Formula	Method	Remark	Result
AgSbO3/NaNbO3 on Sr0.5Pb0.5SnO3(001)	an ML model of a dielectric-dependent hybrid+SOC	this method failed a lab check	conduction-band edge of NaNbO₃ above that of AgSbO₃ 1.6 eV
PbTiO3/Na0.5Ag0.5SbO3 on LaAl0.5Ga0.5O3(001)	an ML model of a dielectric-dependent hybrid+SOC	this method failed a lab check	conduction-band edge of Na₀.₅Ag₀.₅SbO₃ above that of PbTiO₃ -1.4 eV
Sr0.5Ca0.5Zr0.5Ti0.5O3/AgSbO3 on GdScO3(001)	an ML model of a dielectric-dependent hybrid+SOC	this method failed a lab check	conduction-band edge of AgSbO₃ above that of Sr₀.₅Ca₀.₅Zr₀.₅Ti₀.₅O₃ -2.8 eV
LaSc₀.₇₅Al₀.₂₅O₃/Ba₀.₅Sr₀.₅Hf₀.₂₅Ti₀.₇₅O₃ heterostructure, coherently strained to (001)-oriented NdScO₃	an ML model of a dielectric-dependent hybrid+SOC	this method failed a lab check	conduction-band edge of Ba₀.₅Sr₀.₅Hf₀.₂₅Ti₀.₇₅O₃ above that of LaAl₀.₂₅Sc₀.₇₅O₃ -2.7 eV
PbTiO3/Sr0.5Pb0.5ZrO3 on PrScO3(001)	an ML model of a dielectric-dependent hybrid+SOC	this method failed a lab check	conduction-band edge of Sr₀.₅Pb₀.₅ZrO₃ above that of PbTiO₃ 1.7 eV
Ca₀.₅Ba₀.₅TiO₃/BaTiO₃ heterostructure, coherently strained to (001)-oriented SrTiO₃	an ML model of a dielectric-dependent hybrid+SOC	this method failed a lab check	conduction-band edge of BaTiO₃ above that of Ba₀.₅Ca₀.₅TiO₃ -0.1 eV
β-In₀.₅Al₀.₅GaO₃/β-Ga₁.₇₅Al₀.₂₅O₃ heterostructure, coherently strained to (2̄01)-oriented β-Ga₂O₃	an ML model of a dielectric-dependent hybrid+SOC	this method failed a lab check	conduction-band edge of β-Al₀.₂₅Ga₁.₇₅O₃ above that of β-Al₀.₅In₀.₅GaO₃ 0.1 eV
Y0.5Bi0.5ScO3/KTaO3 on SrZr0.25Ti0.75O3(001)	an ML model of a dielectric-dependent hybrid+SOC	this method failed a lab check	conduction-band edge of KTaO₃ above that of Y₀.₅Bi₀.₅ScO₃ -1.4 eV